Surrogate-model predictions

surrogate r²SCAN+rVV10 predicts that Pm-3m NdZn(110) on Fd-3m LaRh2(110) has a work of separation of 3.11 J/m².